A fitted model's guesses for possibly hypothetical materials (not simulated directly).

ML-RPBE run on Ba2BiGaO5(001) slab in Imma finished: DFT-RPBE adsorption energy E_ads of N = 2.11 eV
ML-r2SCAN+rVV10 run on Cu6In(0001) slab in R-3m finished: work function = 4.55 eV
ML-r2SCAN run on V5Si4 in Pnma, (010) surface finished: γ_surf = 2.03 J/m²
ML-r2SCAN+rVV10 run on amorphous Hf71Y16Al13 oxynitride with 50% N (remark: a learned potential made the glass) finished: mass density (ρ) = 8.53 g/cm³
ML-r2SCAN+rVV10 with HSE06 band edges run on tetragonal YPO4 (110) with a hexagonal Hf (10-10) overlayer (remark: this method failed a lab check) finished: electron injection barrier = 2.32 eV
ML-r2SCAN+rVV10 run on AgNa3Pb4O2S4 in R-3m finished: shear modulus = 23.0 GPa
an ML model of a dielectric-dependent hybrid+SOC run on interface of BiGaO3 with YAl0.5Sc0.5O3, coherently strained to (001)-oriented La0.5Y0.5ScO3 (remark: this method failed a lab check) finished: valence band offset ΔE_v (positive if lower in YAl0.5Sc0.5O3) = 0.98 eV
ML-r2SCAN with HSE06 band edges run on BaB2Se6 in Cmce, H_i, in the growth that favours it most (remark: further charges may be stable) finished: formation energy ΔE_f with the Fermi level at the center of the bandgap = 1.14 eV
ML-r2SCAN+rVV10 run on amorphous In23Ge6Te71 (remark: a learned potential made the glass) finished: E = 23.2 GPa
ML-r2SCAN+rVV10 with HSE06 band edges run on Cu (001) coating on NaTaO3 (010) finished: electron injection barrier = 0.40 eV
ML-r2SCAN run on Mg3Be4ON4 in R-3m finished: effective hole mass = 1.26 m_0
ML-r2SCAN with HSE06 band edges run on AgS in Pnnm, Vac_S (remark: further charges may be stable) finished: acceptor ionization energy (0/1-) = 1.00 eV
ML-r2SCAN run on Na4MgTeO6 in C2 finished: effective mass of electrons = 0.46 m_0
ML-r2SCAN run on YCd2GaS2O11 in Cmcm, (010) surface, from the bulk band edges finished: VBM depth below vacuum = 8.01 eV
ML-r2SCAN+rVV10 run on monolayer SnS2 on an Al (111) electrode finished: unrelaxed work of separation W_sep = 6.66 J/m²
ML-HSE06 run on Ca4As2O in I4/mmm, O on As's site (remark: further charges may be stable) finished: acceptor ionization energy (0/1-) = 1.94 eV